These calculated values have been blurred a little, so none is exact

Calculations on a pair made of a Ti dopant on a Hf site and an O vacancy in monoclinic hafnium oxide with approximate HSE06 yield a (0/1-) CTL below the CBM of 0.74 eV.

Calculations on interstitial Pd (Pd_i) diffusion in monoclinic zirconia (q=+2) with approximate HSE06 yield a migration barrier within the (1 0 0) plane of 3.36 eV.

Calculations on V_O-mediated Cl_O diffusion in bixbyite scandium oxide (q=+3) with approximate r2SCAN yield a ΔEm for 3D migration of 2.09 eV.

With approximate HSE06, we obtain for a pair made of a Cl dopant on a C site and a C interstitial in 4H-silicon carbide (remark: Cl_C–C_i(0) has rearranged away from the named sites) a pair binding energy for Cl_C^{0} + C_i^{0} → (Cl_C–C_i)^{0} (isolated defects minus complex) of 4.18 eV.

With approximate HSE06, we obtain for Au on Si's site next to interstitial Fe in diamond cubic Si (Fd-3m) a pair binding energy for Au_Si^{1-} + Fe_i^{0} → (Au_Si–Fe_i)^{1-} (isolated defects minus complex) of 0.61 eV.

Calculations on Mg on Al's site next to N on O's site in θ-Al2O3 (C2/m) with approximate HSE06 yield a (1-/2-) CTL above the VBM of 3.43 eV.